Please note that all values here are machine-learned estimates of the indicated method's results, not actual calculations or measurements. Some random noise has been added.

The table lists the ML-estimated HSE06 binding energy (energy released when two neutral defects form a neutral pair) for Cu substituting for Ge adjacent to one Fe atom in an interstitial position in SiGe, ordered as zinc blende (the real alloy is random) as 1.84 eV.
Next is the F-on-Si substitution and a single Mg atom replacing Si side by side in silicon, where ML-estimated HSE06 puts the pair binding strength (energy by which the neutral pair lies below its separate neutral constituents) at 3.1 eV.
The ML-estimated HSE06 pair binding energy for the Be-on-Ge substitution immediately neighbouring Br occupying one Ge site in Ge (remark: all defects neutral) is about 2.0 eV.
For the total neutral-cluster binding energy of a single SZn2V defect in Si (Fd-3m), ML-estimated HSE06 yields 6.33 eV.
Modelling the 1NN complex of the Mn_i defect with Cr on a host lattice site in Ge (Fd-3m) with ML-estimated HSE06, one finds that the pair binding energy (energy of the isolated neutral defects minus that of the neutral pair) is 2.9 eV.
As for interstitial Co attached to the vacancy-centred GeV cluster in silicon, the attachment energy (one extra neutral interstitial joining a neutral cluster, positive if bound) with ML-estimated HSE06 comes out at about 4.4 eV.
Q: What is the ML-estimated HSE06 interstitial trapping energy for a single vanadium interstitial added to a cluster of two S substituted next to a vacancy in germanium (remark: all defects neutral)? A: 2.9 eV.
What does ML-estimated HSE06 give for the neutral-pair binding energy (positive when the pair is more stable than its separate neutral parts) of the Ba-on-Ge substitution and one Co atom in place of a host Ge atom side by side in germanium? 1.40 eV.
Using ML-estimated HSE06, we find that the neutral binding energy (referenced to the two isolated neutral defects, positive if pairing is favoured) for one P atom in place of a host Ge atom and interstitial vanadium on neighbouring sites in SiGe, ordered as zinc blende (the real alloy is random) is 0.70 eV.
